Estimates for ideal, clean interfaces

With ML-estimated r2SCAN+rVV10, we obtain for Fm-3m AcH2(111) on Fm-3m Ag(110) a work of separation per unit area of 1.59 J m-2. With ML-estimated r2SCAN+rVV10, we obtain for a film of ZrRh3(100) on NdHg(110) a work of separation per unit area of 3.62 J m-2. With ML-estimated r2SCAN+rVV10, we obtain for a film of Ti3AlN(110) on Ti3Se4(10-10) a work of separation per unit area of 2.69 J m-2. Calculations on a film of CdF2(110) on TiO2(101) [I41/amd] with ML-estimated r2SCAN+rVV10 yield a work of separation per unit area of 1.3 J m-2. With ML-estimated r2SCAN+rVV10, we obtain for Rh(001) on TaB(111) (CrB structure) (remark: this method has passed no lab check, and failed one on pairs that react) an interface separation energy of 5.81 J m-2. With ML-estimated r2SCAN+rVV10, we obtain for a film of Co2MnSi(111) on TiSi2(010) [Cmcm] a work of separation per unit area of 4.47 J m-2. With ML-estimated r2SCAN+rVV10, we obtain for P4/mmm TaRu(110) on Pm-3m LaSn3(111) a work of separation per unit area of 2.93 J m-2. Calculations on a film of CuAu3(111) on Ir(111) with ML-estimated r2SCAN+rVV10 yield a work of separation per unit area of 3.31 J m-2. Calculations on a film of Bi12GeO20(100) on BaSe3(001) with ML-estimated r2SCAN+rVV10 yield a work of separation per unit area of 0.46 J m-2. Calculations on a film of NbB(001) on Ni3Sn4(20-1) with ML-estimated r2SCAN+rVV10 yield a work of separation per unit area of 3.19 J m-2. With ML-estimated r2SCAN+rVV10, we obtain for a film of Ni3P(101) on Mg2Sn(110) (remark: this method failed a lab check: work of separation) a work of separation per unit area of 2.15 J m-2. With ML-estimated r2SCAN+rVV10, we obtain for Pm-3m FeNi3(110) on I4/mmm NbPd3(101) a work of separation per unit area of 5.3 J m-2. Calculations on a film of Rb2S(110) on Ca2GeO4(010) with ML-estimated r2SCAN+rVV10 yield a work of separation per unit area of 0.78 J m-2. With ML-estimated r2SCAN+rVV10, we obtain for a film of Nb3Si2(100) on Re(0001) a work of separation per unit area of 4.32 J m-2. Calculations on a film of CuSe2(101) on Ru(10-10) with ML-estimated r2SCAN+rVV10 yield a work of separation per unit area of 3.18 J m-2. Calculations on a film of SrMg(110) on AcH2(110) with ML-estimated r2SCAN+rVV10 yield a work of separation per unit area of 1.2 J m-2. Calculations on a film of Si2N2O(110) on AgInS2(101) with ML-estimated r2SCAN+rVV10 yield a work of separation per unit area of 0.76 J m-2. With ML-estimated r2SCAN+rVV10, we obtain for a film of IrO2(100) on Pt2B(0001) a work of separation per unit area of 2.42 J m-2. Calculations on a film of PtSi(011) on NbB(111) with ML-estimated r2SCAN+rVV10 yield a work of separation per unit area of 3.22 J m-2. With ML-estimated r2SCAN+rVV10, we obtain for a film of CuMnAs(100) on Ti3Se4(10-10) a work of separation per unit area of 1.32 J m-2. With ML-estimated r2SCAN+rVV10, we obtain for a film of BaAg2(011) on Mo3B2(100) a work of separation per unit area of 2.13 J m-2. With ML-estimated r2SCAN+rVV10, we obtain for a film of TiAl(001) on Ti2InN(10-10) a work of separation per unit area of 2.65 J m-2. Calculations on a film of Ta2C(0001) on TaSi2(0001) with ML-estimated r2SCAN+rVV10 yield a work of separation per unit area of 5.31 J m-2. Calculations on a film of CsO(010) on Bi2O2Se(103) with ML-estimated r2SCAN+rVV10 yield a work of separation per unit area of 0.57 J m-2. With ML-estimated r2SCAN+rVV10, we obtain for a film of hexagonal Co(0001) on CaCl2(110) (remark: this method failed a lab check: work of separation) a work of separation per unit area of 0.5 J m-2. Calculations on a film of Si(100) on ZnGeN2(100) with ML-estimated r2SCAN+rVV10 yield a work of separation per unit area of 2.51 J m-2. Calculations on a film of rhombohedral Ga2O3(01-12) on InBO3(10-11) with ML-estimated r2SCAN+rVV10 yield a work of separation per unit area of 1.27 J m-2. With ML-estimated r2SCAN+rVV10, we obtain for TiAl-terminated antiperovskite-structured Ti3AlN(111) with a Zr(0001) overlayer (remark: this method has passed no lab check, and failed one on pairs that react) an interface separation energy of 3.86 J m-2. With ML-estimated r2SCAN+rVV10, we obtain for a film of HfC(100) on Sc4C3(100) (remark: this method failed a lab check: work of separation) a work of separation per unit area of 2.33 J m-2. With ML-estimated r2SCAN+rVV10, we obtain for a film of Cu(110) on NdSe(100) a work of separation per unit area of 1.72 J m-2. Calculations on a film of Ca4P2O(001) on KCuO2(010) with ML-estimated r2SCAN+rVV10 yield a work of separation per unit area of 0.93 J m-2. Calculations on a film of ZrB12(111) on Zr3Al3C5(0001) with ML-estimated r2SCAN+rVV10 yield a work of separation per unit area of 3.24 J m-2.